Estimated by a model fitted to DFT

diamond-cubic Ge (Fd-3m), Se on Ge's site next to interstitial Be | surrogate HSE06 (remark: shallow levels aren't counted) | ε(+2/+1) above the valence band maximum 0.74 eV